Values estimated by a neural network for possibly hypothetical materials.

With ML-r2SCAN meta-GGA, we obtain for Nb4Si3 (space group #63) a bulk modulus of 201 GPa. With ML-r2SCAN+rVV10 with HSE06 band edges, we obtain for Fm-3m Co2MnSi(110) on Fd-3m MgAl2O4(110) (remark: this method failed a lab check) a Schottky barrier to the conduction band of 3.27 eV.